crystal & space group & theory & remark & result \\
\hline
Hf4Pt3Cu & P4/mmm, #123 & ML-r2SCAN & - & plasma energy 4.9 eV \\
diantimony trisulfide & R-3m, #166 & ML-r²SCAN+rVV10 & - & mh 0.4 m₀ \\
fcc Cu(111)/wurtz-stannite Cu2HgSiS4(010) Schottky contact & - & ML-r²SCAN+rVV10 with HSE06 band edges & this method failed a lab check & electron barrier height 0.4 eV \\
amorphous As44Te41Hf15 oxide & - & ML-r²SCAN+rVV10 & a learned potential made the glass & elastic modulus (E) 55 GPa \\